A fitted model's guesses (not simulated directly):

| Compound | Symmetry | Functional | Estimated band gap [eV] |
|---|---|---|---|
| Mn18Al12Co5Ru5 | I-4m2 | ML-r²SCAN | 0.0 |
| Hg$_{3}$TeS$_{2}$ | No. 7 | ML-r²SCAN | 0.0 |
| Ag$_{15}$ZnFe$_{16}$Mg$_{32}$ | No. 42 | ML-r²SCAN | 0.0 |
| Na$_{2}$Lu$_{3}$Te$_{4}$O$_{12}$I$_{3}$ | No. 13 | ML-r2SCANh | 3.5 |
| Pd$_{3}$Sn$_{12}$Cu$_{3}$Eu$_{2}$ | No. 69 | ML-r²SCAN | 0.0 |
| CaLi$_{2}$PN$_{3}$ | No. 123 | ML-r²SCAN | 2.5 |
| Ti2NbLiN | P2/m | ML-r²SCAN | 0.0 |
| Ca$_{2}$AlC$_{2}$N$_{5}$ | No. 1 | ML-r²SCAN | 2.9 |
| Zn$_{5}$Au$_{2}$Pd | No. 139 | ML-r²SCAN | 0.0 |
| Ti3Nb2N6 | P-3m1 | ML-r²SCAN | 0.0 |
| InYP$_{2}$ | No. 33 | ML-r²SCAN | 1.5 |
| Ta$_{3}$ScN$_{6}$ | No. 5 | ML-r²SCAN | 1.2 |
| Bi$_{2}$BaSe$_{4}$ | No. 63 | ML-r2SCAN+rVV10 | 0.9 |
| Cd$_{2}$Cu$_{3}$Si | No. 213 | ML-r²SCAN | 0.0 |
| GeVSb$_{3}$ | No. 12 | ML-r2SCAN+rVV10 | 0.0 |
| Pd$_{2}$Ga$_{9}$In$_{4}$Ti$_{2}$ | No. 65 | ML-r²SCAN | 0.0 |